README: all listed values are machine-learned estimates of what the stated method would give and should not be cited as calculations or measurements. Some random noise has been added.

Within surrogate HSE06, the binding energy E$_{b}$ for neutral pair from neutral constituents (isolated defects minus complex) for a boron–palladium defect pair ($\mathrm{B_{i}}$–$\mathrm{Pd_{i}}$) in sinoite (Si$_{2}$N$_{2}$O) comes to about 2.5 eV.
[surrogate HSE06] The interstitial-to-cluster binding energy for Au at an interstitial site attached to the Ga3V cluster in diamond cubic Si (remark: all defects neutral) is 4.7 eV.
For the relaxed separation energy per unit area of CuAu(101)/TiSi(210) (FeB type) with B at a coverage of 0.59 ML between film and substrate (remark: not checked against measurements), surrogate r²SCAN yields 1.97 J/m².
Here the total vacancy-dopant binding energy for a complex of one vacancy and two Ga and one S on adjoining lattice sites in diamond cubic elemental silicon (Fd3̄m) (remark: all defects neutral) is given by surrogate HSE06 as about 5.6 eV.
The value we adopt for the surrogate HSE06 pair binding energy for neutral defects (energy cost of separating the pair) of interstitial Ag next to interstitial Cr in monoclinic HfO2 (P21/c) is 0.55 eV.
Using surrogate HSE06, we find that the pairing energy for neutral pair from neutral constituents (positive if bound) for Cr on Si's site next to interstitial N in diamond cubic Si (Fd-3m) is about 2.1 eV.
The Eb (> 0 is attractive) for neutral pair from neutral constituents obtained with surrogate HSE06 for Ru on Ge's site next to interstitial Au in diamond-cubic Ge (Fd-3m) is 1.6 eV.
In surrogate HSE06, the neutral-interstitial binding energy associated with germanium (Ge) containing an extra H atom between lattice sites attached to the dopant-decorated vacancy InV is 1.9 eV.
The interface segregation energy for the a-Y₀.₈Ta₀.₂O₁.₇/SiGe₃(001) interface with Al occupying one Si site (remark: an idealized interface; a learned potential made the glass), according to surrogate r²SCAN, is -0.2 eV.
Evaluating the relaxed work of adhesion for Pb(001) in contact with N-terminated Ti₃AlN(001) (antiperovskite type) across an interface containing 1.3e15 Cl atoms per square centimetre (remark: this method has passed no lab check, and failed one on pairs that react) with surrogate r2SCAN+rVV10 gives 0.9 J/m².
